# Approximate values from a learned model

When orthorhombic La₆NiMg₅ in Immm is calculated with ML-r²SCAN, the E_form (SOC) is -0.11 eV/atom.
When monoclinic Zn₃NiSn₃Ge₃Au₉ in Cm is calculated with ML-r²SCAN, the optical reflectivity R at 650 nm is 71.7 %.